Provenance: each value below was estimated by a machine-learned model emulating the named method, and none was calculated or measured. Some random noise has been added.

Note that the estimated HSE06 complex binding energy (sum of the two neutral formation energies minus that of the neutral pair) for Ag at a site normally held by Mo directly beside As occupying one S site in monolayer MoS2 is 1.2 eV.
We consider the Au_i defect bound to the vacancy-centred ZnV cluster in Ge (Fd-3m), for which the estimated HSE06 trapping energy (energy released when the neutral cluster binds one more neutral interstitial) is about 4.64 eV.
If estimated HSE06 is used for the Nb_i defect in the first coordination shell of Cd substituting for Zn in zinc-blende ZnTe, the resulting complex binding energy (sum of the two neutral formation energies minus that of the neutral pair) is 0.78 eV.
Modelling a film of Sc(0001) on B-ended aluminium diboride-type ZrB2(0001) with 4.9e14 atoms/cm² of N at the interface (remark: this method has passed no lab check, and failed one on pairs that react) with estimated r2SCAN+rVV10, one finds that the work of separation is about 5.46 J/m².
Turning to Nb at an interstitial site located at the Si(111)/Zr5Si3 boundary (remark: an idealized interface), the estimated r2SCAN segregation energy (final minus initial energy as the dopant leaves the semiconductor interior for the best interface site) amounts to -2.53 eV.
The estimated r2SCAN prediction for the solute segregation energy (energy with the dopant at its preferred interface site less that with it in the semiconductor) of an extra Mo atom between lattice sites at the interface between YIn (relaxed from COD 1539397) and Ge(110) (remark: an idealized interface) is -2.86 eV.
For the Fe_i defect in the interfacial region of ScSi/Si(111) (remark: an idealized interface), estimated r2SCAN gives the segregation energy (best interface site versus semiconductor bulk, negative values favour pile-up) as about -1.6 eV.
Note on the Sb_Ge substitutional defect sitting between the GdSi film and the Ge(110) surface (remark: an idealized interface): bulk-to-interface transfer energy (dopant energy at the best interface site minus that in the semiconductor) with estimated r2SCAN is -1.9 eV.
Checked the estimated HSE06 binding energy (drop in energy from two distant neutral defects to one neutral pair) for GaAs (F-43m) containing the Cl-on-As substitution and a vacancy on the Ga sublattice as nearest neighbours and got 3.1 eV.
Modelling interstitial Cl paired with the Hf interstitial at nearest-neighbour distance in α-Al2O3 with estimated HSE06, one finds that the binding energy (separated minus paired, all defects neutral) is 6.8 eV.
Estimated binding energy (energy released when two neutral defects form a neutral pair) for the nearest-neighbour configuration of an interstitial Hf atom and a single Cu interstitial in bixbyite In2O3 (estimated HSE06): -0.5 eV.
In this work, the film-substrate work of separation (including relaxation, with the impurity remaining on the surface where it is more stable) for a film of Ga(010) on CrB-type TaB(111) with 6.1 atoms/nm² of Mg at the interface (remark: this method has passed no lab check, and failed one on pairs that react) at the estimated r2SCAN+rVV10 level is 2.5 J/m2.
With estimated HSE06, the interstitial trapping energy (energy before capture minus energy after, neutral charge states throughout) for the vacancy-centred BV cluster in silicon with interstitial H attached is 2.60 eV.
Estimated HSE06 neutral complex binding energy for a pair of adjacent defects in SiGe, ordered as zinc blende (the real alloy is random) comprising an extra Pt atom between lattice sites and substitutional vanadium on the Si site: about 2.0 eV.
We consider an interstitial Fe atom adjacent to Hf substituting for C in C (Fd-3m), for which the estimated HSE06 association energy (energy released on pairing, with all species neutral) is 3.1 eV.
The estimated HSE06 value of the pair stabilization energy (energy saved by combining two neutral defects into a neutral complex) for SiGe (F-43m) with a single S interstitial sitting right next to substitutional In on the Si site is 0.42 eV.
